# A fitted model's guesses

When amorphous Si0.39Al0.3Mg0.19Sr0.12O0.707N0.555 is calculated with ML-r2SCAN with HSE06's shift (remark: a learned potential made the glass; this method failed a lab check), the estimated Tauc gap is 4.63 eV.
We ran ML-r2SCAN with HSE06's shift on amorphous Sc0.41Hf0.41La0.18O1.019N0.458 (remark: a learned potential made the glass; this method failed a lab check) and found that its estimated Tauc gap is 3.56 eV.
We ran ML-r2SCAN with HSE06's shift on amorphous As7Te10Se83 (at.%) (remark: a learned potential made the glass; this method failed a lab check) and found that its estimated Tauc gap is 1.25 eV.
We ran ML-r2SCAN with HSE06's shift on amorphous (Al2O3)0.231(B2O3)0.168(CaO)0.322(SiO2)0.28 (remark: a learned potential made the glass; this method failed a lab check) and found that its estimated Tauc gap is 6.50 eV.
When amorphous Nb59Se22S19 (at.%) is calculated with ML-r2SCAN with HSE06's shift (remark: a learned potential made the glass; this method failed a lab check), the estimated Tauc gap is 2.63 eV.
When amorphous Fe41Al40Nb19 oxide is calculated with ML-r2SCAN with HSE06's shift (remark: a learned potential made the glass; this method failed a lab check), the estimated Tauc gap is 4.12 eV.
We ran ML-r2SCAN with HSE06's shift on amorphous Zr37Si33Sr30 oxide (remark: a learned potential made the glass; this method failed a lab check) and found that its estimated Tauc gap is 5.55 eV.
We ran ML-r2SCAN with HSE06's shift on amorphous (Nb2O5)0.9(K2O)0.1 (remark: a learned potential made the glass; this method failed a lab check) and found that its estimated Tauc gap is 4.15 eV.
When amorphous Ga23In22S55 is calculated with ML-r2SCAN with HSE06's shift (remark: a learned potential made the glass; this method failed a lab check), the estimated Tauc gap is 1.79 eV.
We ran ML-r2SCAN with HSE06's shift on amorphous Sb65Se35 (at.%) (remark: a learned potential made the glass; this method failed a lab check) and found that its estimated Tauc gap is 0.43 eV.
When amorphous Nb49Hf46Si5 oxide is calculated with ML-r2SCAN with HSE06's shift (remark: a learned potential made the glass; this method failed a lab check), the estimated Tauc gap is 4.32 eV.
We ran ML-r2SCAN with HSE06's shift on amorphous Nb90N10 oxide (remark: a learned potential made the glass; this method failed a lab check) and found that its estimated Tauc gap is 4.04 eV.
When amorphous (MgO)0.844(P2O5)0.087(Al2O3)0.04(La2O3)0.029 is calculated with ML-r2SCAN with HSE06's shift (remark: a learned potential made the glass; this method failed a lab check), the estimated Tauc gap is 5.48 eV.
When amorphous (ZrO2)0.802(Ta2O5)0.156(Al2O3)0.042 is calculated with ML-r2SCAN with HSE06's shift (remark: a learned potential made the glass; this method failed a lab check), the estimated Tauc gap is 4.91 eV.
We ran ML-r2SCAN with HSE06's shift on amorphous As40Se37S23 (at.%) (remark: a learned potential made the glass; this method failed a lab check) and found that its estimated Tauc gap is 1.69 eV.
When amorphous Si4Ge7Se89 is calculated with ML-r2SCAN with HSE06's shift (remark: a learned potential made the glass; this method failed a lab check), the estimated Tauc gap is 1.59 eV.
When amorphous Ag33Ge36P16S15 (at.%) is calculated with ML-r2SCAN with HSE06's shift (remark: a learned potential made the glass; this method failed a lab check), the estimated Tauc gap is 0.46 eV.
We ran ML-r2SCAN with HSE06's shift on amorphous La52Hf28Al20 oxide (remark: a learned potential made the glass; this method failed a lab check) and found that its estimated Tauc gap is 5.48 eV.
We ran ML-r2SCAN with HSE06's shift on amorphous (HfO2)0.67(TiO2)0.19(ZrO2)0.14 (remark: a learned potential made the glass; this method failed a lab check) and found that its estimated Tauc gap is 4.36 eV.
We ran ML-r2SCAN with HSE06's shift on amorphous Sb29Hf19Ga52 (remark: a learned potential made the glass; this method failed a lab check) and found that its estimated Tauc gap is 1.31 eV.
We ran ML-r2SCAN with HSE06's shift on amorphous (Nb2O5)0.602(TiO2)0.305(P2O5)0.093 (remark: a learned potential made the glass; this method failed a lab check) and found that its estimated Tauc gap is 4.15 eV.
When amorphous Zr66Si29Ta5 oxynitride with 10% N is calculated with ML-r2SCAN with HSE06's shift (remark: a learned potential made the glass; this method failed a lab check), the estimated Tauc gap is 4.34 eV.
When amorphous Zr0.65B0.35O0.875N0.633 is calculated with ML-r2SCAN with HSE06's shift (remark: a learned potential made the glass; this method failed a lab check), the estimated Tauc gap is 3.43 eV.
When amorphous Ge8As9Te12Se71 (at.%) is calculated with ML-r2SCAN with HSE06's shift (remark: a learned potential made the glass; this method failed a lab check), the estimated Tauc gap is 1.31 eV.
We ran ML-r2SCAN with HSE06's shift on amorphous Ge42Hf37Si21 (remark: a learned potential made the glass; this method failed a lab check) and found that its estimated Tauc gap is 2.22 eV.
When amorphous Sn19Ge48Te33 (at.%) is calculated with ML-r2SCAN with HSE06's shift (remark: a learned potential made the glass; this method failed a lab check), the estimated Tauc gap is 0.28 eV.
When amorphous 79GeO2·21BaO is calculated with ML-r2SCAN with HSE06's shift (remark: a learned potential made the glass; this method failed a lab check), the estimated Tauc gap is 4.43 eV.
We ran ML-r2SCAN with HSE06's shift on amorphous Zr0.86La0.14O1.404N0.351 (remark: a learned potential made the glass; this method failed a lab check) and found that its estimated Tauc gap is 3.62 eV.
We ran ML-r2SCAN with HSE06's shift on amorphous Sb36S45Te19 (remark: a learned potential made the glass; this method failed a lab check) and found that its estimated Tauc gap is 1.18 eV.
When amorphous La58As26Sb16 (at.%) is calculated with ML-r2SCAN with HSE06's shift (remark: a learned potential made the glass; this method failed a lab check), the estimated Tauc gap is 2.11 eV.
When amorphous Mg47Ca30S23 oxide is calculated with ML-r2SCAN with HSE06's shift (remark: a learned potential made the glass; this method failed a lab check), the estimated Tauc gap is 5.59 eV.
We ran ML-r2SCAN with HSE06's shift on amorphous In35Mg27Zn24W14 oxide (remark: a learned potential made the glass; this method failed a lab check) and found that its estimated Tauc gap is 3.38 eV.